Estimates, from a fitted model

At ambient conditions the ML-estimated volume per atom V₀ of Tl₈Se₉ is 28.2 Å³.
At ambient conditions the ML-estimated volume per atom V₀ of BaCeSn₃ is 31.9 Å³.